Machine-learning estimates, not calculations

A single B atom replacing Si in the first coordination shell of the Cl-on-Si substitution in 3C-SiC in F-43m was studied in estimated HSE06, where its Fermi-level-dependent binding energy at the conduction band's bottom equals 0.73 eV.